{"formula": "(11-24)-oriented CsGeIO₆ surface", "sg": "P312", "xc": "ML-r²SCAN", "surface energy [J/m²]": 0.6}
{"formula": "PbTiO2", "sg": "I4/mmm", "xc": "ML-r2SCAN+U", "estimated band gap [eV]": 0.0}
{"formula": "Ba3SrU2O9", "sg": "C2", "xc": "ML-HSE06", "estimated band gap [eV]": 3.8}
{"formula": "amorphous Ni76P12Ga12 oxide", "xc": "ML-r²SCAN", "remark": "a learned potential made the glass", "static dielectric constant": 11}
{"formula": "Sr2In2O5", "sg": "C2/m", "xc": "ML-r²SCAN", "shear modulus [GPa]": 51}
{"formula": "Sn13H16O", "sg": "Cc", "xc": "ML-r2SCAN+rVV10", "estimated band gap [eV]": 1.1}
{"formula": "amorphous Si46Mg30Zr24 oxide", "xc": "ML-r2SCAN+rVV10", "remark": "a learned potential made the glass", "Young's modulus [GPa]": 98}
{"formula": "(10-2)-oriented AcSiO₃ surface", "sg": "P2₁/c", "xc": "ML-r²SCAN", "ionization potential [eV]": 4.8}
{"formula": "Y12Cu5Al", "sg": "Immm", "case": "(114) surface", "xc": "ML-r²SCAN", "work function [eV]": 3.2}
{"formula": "Mg₂Co₃IrSn₄", "sg": "P-4m2", "xc": "ML-r²SCAN", "estimated band gap [eV]": 0.0}
{"formula": "C₁₈H₁₆", "sg": "P2₁/c", "xc": "ML-r²SCAN", "mean lattice thermal conductivity with one isotope of each element at 300 K by the Boltzmann equation in r2SCAN [W/(m K)]": 1.9}
{"formula": "Cu5NiMn6O16", "sg": "C2221", "xc": "ML-HSE06", "estimated band gap [eV]": 0.9}
{"formula": "CsAsF4", "sg": "Pbam", "case": "(201) surface, from the bulk band edges", "xc": "ML-HSE06", "ionization potential [eV]": 7.6}
{"formula": "interface of InAlP (In fraction 0.6875) with In₀.₃₇₅Al₀.₆₂₅As₀.₆₈₇₅P₀.₃₁₂₅ (substrate: InP(001))", "xc": "ML-HSE06 + spin-orbit coupling", "remark": "this method failed a lab check", "hole barrier from the first layer into the second [eV]": -0.2}
{"formula": "ordered ZrGe₀.₁₂₅Si₀.₈₇₅", "sg": "P-1", "xc": "ML-r²SCAN", "estimated band gap [eV]": 0.0}
{"formula": "MgCdNp2O8", "sg": "Cmmm", "xc": "ML-r²SCAN", "estimated band gap [eV]": 1.2}
{"formula": "Pd (001) bonded to Sn-terminated Ti₂SnC (0001)", "xc": "ML-r2SCAN+rVV10", "remark": "this method failed a lab check", "work of separation [J/m²]": 3.7}
{"formula": "TiSi₂ (111) [Fddd]/orthorhombic Si₂CN₄ (100) stack", "xc": "ML-r2SCAN+rVV10 with HSE06 band edges", "remark": "this method failed a lab check", "electron barrier [eV]": 3.2}
{"formula": "Ba₃TeO₆", "sg": "I4₁/a", "xc": "ML-r2SCAN+rVV10", "bulk modulus [GPa]": 100}
{"formula": "amorphous 80.2Ta₂O₅·19.8TiO₂", "xc": "ML-r2SCAN+rVV10", "remark": "a learned potential made the glass", "density [g/cm³]": 7.2}
{"formula": "TlVO₃·H₂O", "sg": "Pnma", "case": "thallium-site vacancy (v_Tl), in the growth regime where the defect forms most readily", "xc": "ML-r2SCAN+rVV10 with HSE06 band edges", "remark": "further charges may be stable", "formation energy with Fermi level in mid gap [eV]": 0.7}
{"formula": "a-Ge₁₃Si₇Te₆S₇₄", "xc": "ML-r2SCAN+D3", "remark": "a learned potential made the glass", "estimated gap without tail states [eV]": 2.1}
{"formula": "Sr6Ga8Cu3Ru", "sg": "I4/mmm", "case": "(100) surface", "xc": "ML-r²SCAN", "work function [eV]": 3.1}
{"formula": "Fm-3m Ir(110) on F-43m InP(111)A, fit 2", "xc": "ML-r2SCAN+rVV10", "remark": "this method failed a lab check", "work of separation [J/m²]": 3.8}
{"formula": "Ta (110) bonded to MgO (110)", "xc": "ML-r2SCAN+rVV10 with HSE06 band edges", "electron barrier [eV]": 2.4}
{"formula": "rhombohedral NaHoS₂ (0001) with a tetragonal Cu₂ZnGeS₄ (110) overlayer", "xc": "ML-r2SCAN+rVV10 with HSE06 band edges", "remark": "4f levels left out", "valence offset (film less substrate) [eV]": -1.0}
{"formula": "a-Si₁₈Sb₇S₇₅", "xc": "an ML model of a learned potential", "density [g/cm³]": 2.1}
{"formula": "ordered Cd₀.₇₅Zn₀.₂₅Te", "sg": "P-43m", "case": "at 300 kelvin", "xc": "ML-r2SCAN+rVV10", "isotopically pure lattice thermal conductivity [W/(m K)]": 4}
{"formula": "BeSiN2", "sg": "R-3m", "xc": "ML-r²SCAN", "estimated band gap [eV]": 4.6}
{"formula": "interface of PbSn₀.₅Ti₀.₅O₃ with LaAl₀.₅Sc₀.₅O₃ (substrate: Sr₀.₅Pb₀.₅TiO₃(001))", "xc": "an ML model of a dielectric-dependent hybrid + spin-orbit coupling", "remark": "this method failed a lab check", "hole barrier from the first layer into the second [eV]": 0.9}
{"formula": "Fe4Ni8V3Ge", "sg": "Pm-3m", "xc": "ML-r²SCAN", "formation energy [eV per atom]": -0.1}
{"formula": "interface of SrZr₀.₂₅Hf₀.₇₅O₃ with SrHfO₃ (substrate: GdScO₃(001))", "xc": "an ML model of a dielectric-dependent hybrid + spin-orbit coupling", "remark": "this method failed a lab check", "hole barrier from the first layer into the second [eV]": 0.0}